Estimates, from a fitted model

compound | ML-estimated a-axis lattice constant [Å]
cubic Nd0.8Gd0.2Mg3 (Fm-3m, no. 225): 10.51
Be3Fe2Ge6O18 (P6/mcc): 7.89
tetragonal Li2MgP2O7 (P42/mnm, no. 136): 8.25
tetragonal RbEuCo4P4 (P4/mmm, no. 123): 3.842
tetragonal TiHfSi (P4/nmm, no. 129): 4.549
trigonal PrBeAgSb2 (P-3m1, no. 164): 4.438
tetragonal Cu0.45Ag0.5Al0.8In0.2Te2 (I-42d, no. 122): 6.276
cubic Sr0.9988Nd0.0013H0.5F1.5 (Fm-3m, no. 225): 5.431